Machine-learning estimates, not calculations

| formula | functional | remark | result |
|---|---|---|---|
| TiN(001) on ZrO2-ended BaZrO3(001) (cubic perovskite structure) | surrogate r²SCAN+rVV10 | this method failed a lab check: a work of adhesion's change between two substrates | interfacial cleavage energy 1.01 J/m^2 |
| I4/mcm Pt3Ge(101) on R-3m B13C2(0001) | surrogate r²SCAN+rVV10 | - | work of separation (WoS) 4.22 J/m^2 |
| PdCoO2(01-15) on top of TiSe(10-10) | surrogate r²SCAN+rVV10 | - | work of separation (WoS) 1.62 J/m^2 |
| Fd-3m LuRh2(111) on Pnma BaCO3(100) | surrogate r²SCAN+rVV10 | this method failed a lab check: work of separation | work of separation (WoS) 1.44 J/m^2 |
| MnTe(10-10) on top of Y2Ge2O7(100) | surrogate r²SCAN+rVV10 | - | work of separation (WoS) 1.1 J/m^2 |
| Al(111) on top of InVO4(010) | surrogate r²SCAN+rVV10 | this method failed a lab check: work of separation | work of separation (WoS) 1.46 J/m^2 |
| Na2PtO2(011) on top of CsS(101) | surrogate r²SCAN+rVV10 | - | work of separation (WoS) 0.58 J/m^2 |
| Rb2PtCl6(100) on top of RuGe(100) | surrogate r²SCAN+rVV10 | - | work of separation (WoS) 0.46 J/m^2 |
| Fm-3m YSe(100) on Im-3m Li(110) | surrogate r²SCAN+rVV10 | - | work of separation (WoS) 0.72 J/m^2 |
| P-62m CaAgAs(10-10) on P63/mmc SrAgP(10-12) | surrogate r²SCAN+rVV10 | - | work of separation (WoS) 1.36 J/m^2 |
| TiSi2(001) (Cmcm) on top of VB(111) | surrogate r²SCAN+rVV10 | - | work of separation (WoS) 3.63 J/m^2 |
| La2BiO2(103) on top of SnSe(100) (Pnma) | surrogate r²SCAN+rVV10 | this method failed a lab check: work of separation | work of separation (WoS) 0.73 J/m^2 |